Surrogate-model predictions

[ML-r²SCAN+rVV10] fcc copper (111) on an orthorhombic indium monosulfide (010) substrate (remark: this method failed a lab check: work of separation): ideal work of separation = 1.71 J/m²
[ML-r²SCAN+rVV10] Fm-3m CoSi2(110) on P6/mmm YB2(10-11): ideal work of separation = 2.96 J/m²
[ML-r²SCAN+rVV10] tetragonal TiAlN2 (001) [rock salt (100)] on a cubic sodium bromide (110) substrate (remark: this method failed a lab check: work of separation): ideal work of separation = 0.56 J/m²
[ML-r²SCAN+rVV10] cubic scandium trialuminide (111) on a B2 YAg (111) substrate: ideal work of separation = 2.24 J/m²
[ML-r²SCAN+rVV10] Fd-3m Bi2Ru2O7(110) on Pm-3m CoGa(110): ideal work of separation = 1.96 J/m²
[ML-r²SCAN+rVV10] CrB-type tantalum monoboride (111) on an orthorhombic platinum silicide (101) substrate: ideal work of separation = 3.59 J/m²
[ML-r²SCAN+rVV10] P6/mmm TiB2(10-12) on R-3m KSmS2(10-14) (remark: this method failed a lab check: work of separation): ideal work of separation = 1.57 J/m²
[ML-r²SCAN+rVV10] fcc aluminum (100) on a rhombohedral strontium cyanamide (01-12) substrate (remark: this method failed a lab check: work of separation): ideal work of separation = 0.52 J/m²
[ML-r²SCAN+rVV10] hexagonal neodymium (0001) on a silica (101) (I-42d) substrate (remark: this method failed a lab check: work of separation): ideal work of separation = 2.67 J/m²
[ML-r²SCAN+rVV10] tetragonal tungsten disilicide (110) on a cubic niobium-tin (100) substrate: ideal work of separation = 3.64 J/m²
[ML-r²SCAN+rVV10] AlB2-type yttrium disilicide (10-11) on a WC-type molybdenum phosphide (10-11) substrate: ideal work of separation = 2.56 J/m²
[ML-r²SCAN+rVV10] α-V3S (110) on a cubic ScAuSn (110) substrate (remark: this method failed a lab check: work of separation): ideal work of separation = 2.43 J/m²